formula, symmetry, system, theory, remark, result
Al7CoCu2GeC, Pbcm, -, ML-DFT-r2SCAN, -, energy span of the magnon dispersion 180 meV
Zn(0001) deposited on V2C(111), -, -, ML-r2SCAN+rVV10, -, interlayer distance at the interface 1.39 Å
In17.8Ge14.8La4.4O63 glass, -, -, ML-r2SCAN+rVV10, a learned potential made the glass, mean nearest-neighbour bond distance 2.095 Å
Ag2PO3F, C2/c, Cl on the O site (ClO), ML-DD-RSH-CAM, further charges may be stable, trap depth E_c − E_t (-/0) 1.12 eV
nickel rhodium sulfide Ni2RhS6, P-31m, -, ML-r2SCAN+rVV10, -, reflectivity at 450 nm 50.5 %
In3Co5SnIr4Rh2, P4/mmm, -, ML-DFT-r2SCAN, -, V/N 14.7 Å³ per atom
Fe3Sb3W2O14, P-1, -, ML-r2SCAN+U+rVV10, -, energetic preference for ferromagnetism over the lowest-lying alternative ordering -12 meV per magnetic atom
film of tetragonal V5Si3(101) on cubic AuZn(111), -, -, ML-r2SCAN+rVV10, -, work function of V5Si3 minus that of AuZn -0.48 eV
BaSrYTaO6, P4_2/n, -, ML-DFT-r2SCAN, -, net magnetic moment μ 0.000 μB per atom
In16GaAg6Ir intermetallic, I4/mmm, -, ML-DFT-r2SCAN, -, lowest plasma frequency ω_p 4.81 eV
zinc aluminum tin oxide ZnAl2SnO6, Pc, -, ML-r2SCAN+rVV10 shifted to the HSE06 gap, -, birefringence Δn at 589 nm 0.037
iron indium tantalum oxide Fe2InTa2O7, I4/mmm, -, ML-DFT-r2SCAN, -, lowest plasma frequency ω_p 0.32 eV
VMnRuNi intermetallic, F-43m, -, ML-DFT-r2SCAN, -, reflectivity at 650 nm 59.6 %
magnesium silicide Mg3Si11, Cm, absolute temperature 300 K, ML-DFT-r2SCAN, -, 100 × τ_4ph⁻¹/τ_total⁻¹ for heat-carrying modes 10.4
nickel hafnium aluminum oxide NiHfAlO6, P4_2nm, -, ML-r2SCAN+U shifted to the HSE06 gap, -, theoretical maximum power conversion efficiency of a 0.5 μm thick solar cell from direct absorption 22.9 %
Ca3F5I, Cmmm, -, ML-r2SCAN+rVV10 shifted to the HSE06 gap, -, c-axis refractive index at 589 nm 1.67
CaMo6Si4, P-6m2, -, ML-DFT-r2SCAN, -, V/N 15.7 Å³ per atom
sodium iron fluoride NaFeF4, Cmcm, -, ML-r2SCAN+U, -, tensile modulus 75 GPa
Ba2Al7Ge, P-4m2, -, ML-DFT-r2SCAN, -, hyperbolic bandwidth 0.064 eV
C6H8N2O6, C2/c, -, ML-r2SCAN+rVV10, -, energy offset of the second conduction band from the first 0.03 eV
YSc3Mg2 intermetallic, P4/mmm, -, ML-DFT-r2SCAN, -, second-order elastic constant C33 60 GPa
Ru(0001) deposited on Bi2O3(−101), -, -, ML-r2SCAN+rVV10, this method failed a lab check, contact angle 127 deg
Hf3Cu2Si7, R-3m, -, ML-DFT-r2SCAN, -, real dielectric function ε_1(633 nm) -0.9
Mn8Mg3, R-3m, -, ML-DFT-r2SCAN, -, root mean square (RMS) electron velocity on the Fermi surface 2.15 ×10⁵ m/s
La5Ni3SnPt2, C2, -, ML-DFT-r2SCAN, -, reflectivity at 650 nm 54.6 %
cesium rubidium bismuth fluoride Cs2RbBiF6, Fm-3m, -, ML-r2SCAN shifted to the HSE06 gap, -, Abbe number V_d 46.9
Hf2MoMn3 intermetallic, R-3m, -, ML-DFT-r2SCAN, -, reflectivity at 450 nm 56.9 %
Ga2Ge2O7, C2/c, (11-1) slab, ML-DFT-r2SCAN, -, estimated surface band gap 3.03 eV
Y27Sb26N, P1, -, ML-DFT-HSE06, -, density 5.86 g cm⁻³
Ba4Ca2Ti3S9O3, P1, -, ML-DFT-r2SCAN, -, band strength A of the most intense IR absorption 2649 km/mol
Ca2Mn2SiAgMoIr2, Fmmm, -, ML-DFT-r2SCAN, -, lowest of the three principal unscreened plasma energies 1.78 eV
CaRu4Ga4 intermetallic, I4_1/acd, -, ML-DFT-r2SCAN, -, unscreened Drude plasma frequency ħω_p 2.61 eV